Estimated by a model fitted to DFT

According to surrogate r2SCAN+rVV10, vanadium(110) bonded to calcium oxide (001) (remark: this method failed a lab check: a work of adhesion's change between two substrates) has an ideal work of separation (W_sep) of 1.22 J m⁻². At the surrogate r2SCAN+rVV10 level, thallium(0001) bonded to platinum silicide (111) (remark: this method has passed no lab check, and failed one on pairs that react) shows an ideal work of separation (W_sep) of 1.44 J m⁻². According to surrogate r2SCAN+rVV10, platinum(001) bonded to hafnium monosilicide (210) (remark: this method has passed no lab check, and failed one on pairs that react) has an ideal work of separation (W_sep) of 4.86 J m⁻². At the surrogate r2SCAN+rVV10 level, LiZn(100) on top of SrSn(001) shows a separation work of 1.17 J m⁻². At the surrogate r2SCAN+rVV10 level, YCo5(0001) on top of Ta3AlC2(0001) shows a separation work of 5.03 J m⁻². At the surrogate r2SCAN+rVV10 level, neodymium monoselenide (100) on top of tungsten monoboride (112) shows a separation work of 2.31 J m⁻². According to surrogate r2SCAN+rVV10, cubic lanthanum(100) on top of calcium(100) has a separation work of 1.14 J m⁻². At the surrogate r2SCAN+rVV10 level, molybdenum mononitride (10-10) on top of YMg(110) shows a separation work of 3.39 J m⁻². At the surrogate r2SCAN+rVV10 level, P21/c PrCuS2(001) on I41/amd TbVO4(100) shows a separation work of 0.89 J m⁻². At the surrogate r2SCAN+rVV10 level, palladium monosilicide (111) on top of NbRu(110) shows a separation work of 4.24 J m⁻². According to surrogate r2SCAN+rVV10, copper dialuminide (101) on top of VIr3(100) has a separation work of 4.78 J m⁻². At the surrogate r2SCAN+rVV10 level, zirconium monogermanide (010) on top of Sr3GeO(010) (remark: this method failed a lab check: work of separation) shows a separation work of 1.52 J m⁻². At the surrogate r2SCAN+rVV10 level, silver aluminum selenide (103) on top of cubic copper(I) iodide (110) shows a separation work of 0.37 J m⁻². According to surrogate r2SCAN+rVV10, lead(110) on top of FeNi3(111) has a separation work of 2.14 J m⁻². At the surrogate r2SCAN+rVV10 level, LaCu2(0001) on top of Pd2Ge(11-21) shows a separation work of 2.48 J m⁻². According to surrogate r2SCAN+rVV10, Hf5Ge3(0001) on top of ytterbium(111) has a separation work of 2.19 J m⁻².